Estimates, from a fitted model

For each compound: ML-estimated room-temperature resistivity [μΩ cm]; ML-estimated compression modulus [gigapascals]; ML-estimated Debye temperature [kelvins]; ML-estimated fusion temperature [K]; ML-estimated volume per atom [Å³]
BiSb 80 37.0 154 687 33
Ta₆.₉₈Sc₀.₀₂Co₃B₈ 49 297 563 2665 10.8
Au₅Na 10 110 180 1195 18.8
B₆Mn₂Rh₅Sr₂ 110 163 408 1708 13.3
Fe₂Ge₂Sc 220 123 396 1504 15.0